Estimated by a model fitted to DFT

TiSi2 (010) [Cmcm]/K2S3 (010) [Cmc21] interface; ML-estimated r²SCAN+rVV10 (remark: this method failed a lab check: work of separation); work of separation: 2.14 J/m²
Nb3Te (111) [Pm-3n]/In (101) [I4/mmm] interface; ML-estimated r²SCAN+rVV10; work of separation: 2.5 J/m²